Q: What does ML-r2SCAN give for orthorhombic La2PtZn (Amm2, no. 38)?
A: The shear modulus is 12.9 GPa.

Task: estimate the ML-r2SCAN result for amorphous Si0.73Ba0.27O0.611N0.746 (remark: a learned potential made the glass).
Answer: static dielectric constant 10.1

Q: What does ML-r²SCAN+rVV10 give for the Ga2AsP(100) [zincblende (110)]/Ca3SiO(001) interface (remark: this method failed a lab check)?
A: The work of separation is 1.42 J/m².

Task: estimate the ML-r²SCAN with HSE06's shift result for amorphous (HfO2)0.491(Ga2O3)0.227(SiO2)0.282 (remark: a learned potential made the glass; this method failed a lab check).
Answer: predicted Tauc gap 5.25 eV

Task: estimate the ML-r²SCAN+rVV10 result for the (101) tetragonal Y13SiSnBi4Sb5 surface (P4/nmm, no. 129).
Answer: work function 3.63 eV

Task: estimate the ML-r²SCANh result for orthorhombic SrMgAs2O5 (Fmm2, no. 42).
Answer: electronic permittivity 3.29

Task: estimate the ML-HSE06 with spin–orbit coupling result for In0.8125Ga0.1875As0.5625P0.4375/In0.75Al0.25As on GaAs(001) (remark: this method failed a lab check).
Answer: electron barrier from the first layer into the second 0.12 eV

Task: estimate the ML-r²SCAN+rVV10 result for monolayer BiOCl on Pt3Sn(111).
Answer: unrelaxed work of separation 0.34 J/m²

Q: What does ML-HSE06 give for monoclinic CaSc3Fe4O14 (C2/m, no. 12)?
A: The predicted band gap is 0.00 eV.

Q: What does ML-r²SCAN+rVV10 give for Au(111) on top of Ti2N(110) (remark: this method failed a lab check)?
A: The work of separation is 3.36 J/m².

Q: What does ML-r2SCAN give for Se and Ni on each other's sites in Se3Ni20B6 (Fm-3m) (charge: 0)?
A: The energy to exchange two nearby atoms is 2.94 eV.

Q: What does ML-r²SCAN+rVV10 give for amorphous (ZrO2)0.59(Al2O3)0.156(HfO2)0.139(SiO2)0.116 (remark: a learned potential made the glass)?
A: The Young's modulus is 136 GPa.